Values estimated by a neural network for materials that may not exist (not simulated directly).

At the ML-HSE level, zircon-type holmium phosphate (remark: 4f moments left out) shows a net moment of 0.000 μB/atom.
At the ML-r2SCAN+rVV10 level, Y2CuSb4 (P4/nmm) shows a net moment of 0.000 μB/atom.